Rough figures, taken from calculations and perturbed at random

HfO2 in Pca21, Zr_Hf substitutional defect with the Al_Hf substitutional defect as its nearest neighbour by approximate HSE06 (remark: the host may rearrange around Al_Hf–Zr_Hf(+2); the host may rearrange around Al_Hf(+1)) -> equilibrium binding energy at the host's own trapped hole's level 0.2 eV